Estimates from a network trained on simulations for possibly hypothetical materials (not calculations).

amorphous La0.4Al0.33Si0.27O1.64 by ML-r2SCAN (remark: a learned potential made the glass) => estimated gap with tail states 4.4 eV
amorphous Si0.44Al0.43Sc0.13O1.72 by ML-r2SCAN (remark: a learned potential made the glass) => estimated gap with tail states 4.3 eV
86SiO<sub>2</sub>·10.4MgO·3.6La<sub>2</sub>O<sub>3</sub> glass by ML-HSE06 (remark: a learned potential made the glass) => estimated gap with tail states 5.7 eV
amorphous silicon scandium lanthanum titanium oxynitride (Sc/(Si+Sc+La+Ti) = 0.33, La/(Si+Sc+La+Ti) = 0.19, Ti/(Si+Sc+La+Ti) = 0.11, N/(N+O) = 0.14) by ML-r2SCAN (remark: a learned potential made the glass) => estimated gap with tail states 2.9 eV
amorphous silicon scandium oxynitride (Sc/(Si+Sc) = 0.25, N/(N+O) = 0.06) by ML-r2SCAN (remark: a learned potential made the glass) => estimated gap with tail states 3.8 eV
amorphous S0.63Ge0.22Mg0.15 by ML-r2SCAN+D3 (remark: a learned potential made the glass) => estimated gap without tail states 2.5 eV
amorphous lanthanum silicon oxynitride (Si/(La+Si) = 0.4, N/(N+O) = 0.24) by ML-r2SCAN (remark: a learned potential made the glass) => estimated gap with tail states 3.2 eV
amorphous Si84La16 oxynitride with 7% N by ML-HSE06 (remark: a learned potential made the glass) => estimated gap with tail states 5.1 eV
amorphous As0.52Se0.44Sb0.04 by ML-r2SCAN+D3 (remark: a learned potential made the glass) => estimated gap without tail states 1.5 eV
amorphous Ge0.43S0.2Si0.19Te0.1As0.08 by ML-HSE06 (remark: a learned potential made the glass) => estimated gap without tail states 1.6 eV
amorphous Sb38Ge14Ga16S32 by ML-HSE06 (remark: a learned potential made the glass) => estimated gap without tail states 1.6 eV
amorphous Se0.42Si0.36Ge0.22 by ML-HSE06 (remark: a learned potential made the glass) => estimated gap without tail states 2.0 eV
amorphous Se0.57As0.23Sb0.2 by ML-r2SCAN+D3 (remark: a learned potential made the glass) => estimated gap without tail states 1.5 eV
amorphous Sb45Al30Sr18La7 oxide by ML-HSE06 (remark: a learned potential made the glass) => estimated gap with tail states 4.2 eV
amorphous strontium silicon aluminum oxynitride (Si/(Sr+Si+Al) = 0.28, Al/(Sr+Si+Al) = 0.11, N/(N+O) = 0.4) by ML-HSE06 (remark: a learned potential made the glass) => estimated gap with tail states 2.9 eV
amorphous S15Si77Te8 by ML-r2SCAN+D3 (remark: a learned potential made the glass) => estimated gap without tail states 1.6 eV
amorphous Si81La19 oxynitride with 19% N by ML-HSE06 (remark: a learned potential made the glass) => estimated gap with tail states 4.7 eV
amorphous Si73Sc17Mg10 oxide by ML-HSE06 (remark: a learned potential made the glass) => estimated gap with tail states 5.7 eV
amorphous Si47Sc27Al14Ta12 oxide by ML-HSE06 (remark: a learned potential made the glass) => estimated gap with tail states 5.4 eV
amorphous Si0.68Ti0.32O2 by ML-r2SCAN (remark: a learned potential made the glass) => estimated gap with tail states 3.5 eV
amorphous silicon lanthanum tantalum oxynitride (La/(Si+La+Ta) = 0.06, Ta/(Si+La+Ta) = 0.06, N/(N+O) = 0.4) by ML-r2SCAN (remark: a learned potential made the glass) => estimated gap with tail states 2.7 eV
amorphous Te0.71Sb0.23Ge0.06 by ML-HSE06 (remark: a learned potential made the glass) => estimated gap without tail states 1.1 eV
amorphous germanium magnesium oxynitride (Mg/(Ge+Mg) = 0.34, N/(N+O) = 0.07) by ML-r2SCAN (remark: a learned potential made the glass) => estimated gap with tail states 3.1 eV
amorphous Si0.7Y0.26Ta0.04O1.89 by ML-HSE06 (remark: a learned potential made the glass) => estimated gap with tail states 5.7 eV